| Compound | Symmetry | System | Functional | Remark | Result |
|---|---|---|---|---|---|
| CdPbO3 | R-3 | (0001) surface plane, from the bulk band edges | ML-HSE06 | - | IP 7.3 eV |
| Fm-3m SrF2(111)/P3_121 Te(10-10) interface | - | - | ML-r2SCAN+rVV10 | this method failed a lab check | work per unit area to separate the interface into two free surfaces 0.2 J/m² |
| C2H14N2Nd2O16Se4 | P2_1/c | - | ML-r2SCAN+rVV10 | - | conduction-band effective mass 5 m_e |
| La2Zn2TeS6 | R3m | - | ML-r2SCAN+rVV10 | - | predicted E_g 0.3 eV |
| ScInN | P3m1 | - | ML-r2SCAN | - | plasma energy 4.9 eV |
| Ba3Ta5O14N | R-3 | - | ML-r2SCANh | - | total (electronic + ionic) dielectric constant 29 |
| MgRh2Sn | I4/mmm | (107) surface | ML-r2SCAN | - | vacuum work function 4.2 eV |
| CaPd8 | I4/mmm | - | ML-r2SCAN | - | plasma energy 4.7 eV |
| ScMg2Pt | Cmcm | Sc_Mg + Mg_Sc antisite pair, charge: 0 | ML-r2SCAN | - | formation energy of a close antisite pair 0.6 eV |
| silicon-arsenic-tellurium-selenium glass (7 at.% Si, 27 at.% As, 26 at.% Te and 40 at.% Se) | - | - | ML-r2SCAN+D3 | a learned potential made the glass | formation energy per atom 0.0 eV per atom |
| BaMg3Zn8Te12 | P1 | - | ML-HSEsol | - | predicted E_g 2.2 eV |
| TiAl2 | P6_3/mmc | (11-20) surface plane | ML-r2SCAN | - | surface formation energy 1.6 J/m² |
| InAs/In0.6875Ga0.3125P on GaAs0.375Sb0.625(110) | - | - | ML-HSE06 + spin-orbit coupling | this method failed a lab check | conduction band lineup (In0.6875Ga0.3125P measured from InAs) 0.3 eV |
| Ca2Zr4C3O3 | P2_1/m | - | ML-r2SCAN | - | plasma energy 3.4 eV |
| gallium-germanium-tellurium-selenium glass (9 at.% Ga, 28 at.% Ge, 18 at.% Te and 45 at.% Se) | - | - | an ML model of a learned potential | - | volumetric mass density 4.7 g/cm³ |
| Sm2Ti4O11 | C2/c | - | ML-r2SCAN | without LO-TO splitting | highest-frequency Γ mode without LO–TO splitting 827 cm^-1 |